Calculated results with some random noise added

## rhombohedral LaAlO3, Hf on Al's site next to a vacancy of O
approximate HSE06 results
E_C − ε(+1/0): 0.22 eV

## 4H-SiC [P63mc], complex of Mg occupying one Si site and interstitial F at nearest-neighbour separation
approximate HSE06 results
energy of the +1/0 transition below the conduction band bottom: 2.76 eV

## diamond cubic Si [Fd-3m], As-on-Si substitution in the first coordination shell of one C atom in place of a host Si atom
approximate HSE06 results
energy of the +1/0 transition below the conduction band bottom: 0.23 eV

## β-Ga2O3 [C2/m], V_O defect adjacent to substitutional Ti on the Ga site
approximate HSE06 results
distance of the +3/+1 level below the conduction band: 1.51 eV

## monoclinic ZrO2, Al on Zr's site next to N on O's site
approximate HSE06 results
remark: the host may rearrange around Al_Zr–N_O(0)
ε(0/-2) measured down from the conduction band edge: 2.98 eV

## α-Al2O3 [R-3c], Mg_Al-Y_Al pair
approximate HSE06 results
transition level below conduction band (+1/0): 7.64 eV

## HfZrO4 [Pc], nearest-neighbor pair of Y replacing a Zr atom and a Ta atom occupying a Hf site, an ordered alloy
approximate HSE06 results
remark: some electrons of Ta_Hf–Y_Zr(-3) may be the host's own; some electrons of Ta_Hf–Y_Zr(-4) may be the host's own
-3/-4 level below the conduction band minimum: 0.18 eV

## InGaZnO4 [P2/m], Sn in place of one Ga atom paired with the In vacancy, an ordered alloy
approximate HSE06 results
remark: the host may rearrange around Sn_Ga–v_In(+1); Sn_Ga–v_In(-1) can rearrange into a lower defect; Sn_Ga–v_In can rearrange into a lower defect
depth of the +1/-1 level below the CBM: 1.82 eV

## bixbyite In2O3, Ga-on-In substitution and N on the O sublattice side by side
approximate HSE06 results
0/-1 level below the conduction band minimum: 0.19 eV

## zinc-blende GaAs, Cu on Ga's site next to interstitial Li
approximate HSE06 results
charge transition level (0/-1) below the conduction band minimum: 1.12 eV

## CuAu-type InGaAs2, single As vacancy directly beside Si at a site normally held by In, an ordered alloy
approximate HSE06 results
remark: the host may rearrange around Si_In–v_As(0)
energy of the +2/0 transition below the conduction band bottom: -0.03 eV

## wurtzite GaN, C_N-C_N complex
approximate HSE06 results
remark: C_N–C_N(+4) may not be converged; the host may rearrange around C_N–C_N(+4)
+4/+2 thermodynamic level below the CBM: 3 eV

## α-quartz SiO2, single As atom replacing Si directly beside the Si vacancy
approximate HSE06 results
remark: As_Si–v_Si(-3) may not be converged; As_Si–v_Si(-5) can rearrange into a lower defect; the host may rearrange around As_Si–v_Si(-5); As_Si–v_Si(-5) may not be converged
E_C − ε(-3/-5): 1.37 eV